Estimated by a model fitted to DFT

crystal & theory & remark & W_sep [J m-2] \\
\hline
Fd-3m LaRh2(110) on I-42d ZnSiAs2(110) & ML-estimated r²SCAN+rVV10 & this method failed a lab check: work of separation & 2.57 \\
film of hexagonal La(0001) on RbPrSe2(0001) & ML-estimated r²SCAN+rVV10 & this method failed a lab check: work of separation & 0.4 \\
film of TaTe4(100) on TiAl(101) & ML-estimated r²SCAN+rVV10 & - & 1.25 \\
film of ScSb(100) on Mg(0001) & ML-estimated r²SCAN+rVV10 & - & 1.04 \\
film of YTaO4(001) on GdScO3(110) & ML-estimated r²SCAN+rVV10 & - & 2.08 \\
film of NbPd3(101) on BiCuS2(001) & ML-estimated r²SCAN+rVV10 & this method failed a lab check: work of separation & 3.05 \\
film of ZrTe3(10-1) on Ru(0001) & ML-estimated r²SCAN+rVV10 & - & 2.25 \\
Au(001) in contact with ZrN(001) & ML-estimated r²SCAN+rVV10 & this method has passed no lab check, and failed one on pairs that react & 2.44 \\
film of Fe(111) on HoHg(111) & ML-estimated r²SCAN+rVV10 & - & 3.07 \\
film of Sr2PdO3(001) on Rb2PbCl6(111) & ML-estimated r²SCAN+rVV10 & - & 0.67 \\
film of TiAl3(112) on BiTi8O7(010) & ML-estimated r²SCAN+rVV10 & - & 1.87 \\
film of Gd2BiO2(001) on ScGe2(001) & ML-estimated r²SCAN+rVV10 & - & 2.14 \\
film of BaCl2(100) on YNiBi(100) & ML-estimated r²SCAN+rVV10 & - & 0.83 \\
Fm-3m ThN(100) on Pnma SrNbO3(101) & ML-estimated r²SCAN+rVV10 & - & 2.31 \\
film of PtIn2(111) on orthorhombic BaTiO3(010) & ML-estimated r²SCAN+rVV10 & this method failed a lab check: work of separation & 0.83 \\
film of Ag(110) on ScGe(010) & ML-estimated r²SCAN+rVV10 & - & 2.06 \\
film of InGaSb2(100) [zincblende (110)] on Ag2MoO4(110) & ML-estimated r²SCAN+rVV10 & - & 0.93 \\
film of Nb(100) on rhombohedral GeTe(11-20) & ML-estimated r²SCAN+rVV10 & this method failed a lab check: work of separation & 3.2 \\
I4/mmm PbF4(001) on Pm-3m RbCaF3(100) & ML-estimated r²SCAN+rVV10 & - & 0.43 \\
film of AuZn(110) on NiAl(110) & ML-estimated r²SCAN+rVV10 & - & 2.71 \\
film of NiS(11-20) on Cs2GeF6(111) & ML-estimated r²SCAN+rVV10 & this method failed a lab check: work of separation & 0.22 \\
film of Fe(110) on Au(111) & ML-estimated r²SCAN+rVV10 & - & 3.32 \\
film of PtTe(0001) on GaAs(111)B & ML-estimated r²SCAN+rVV10 & this method failed a lab check: work of separation & 0.54 \\
film of CoGa(110) on HfB2(10-11) & ML-estimated r²SCAN+rVV10 & - & 3.35 \\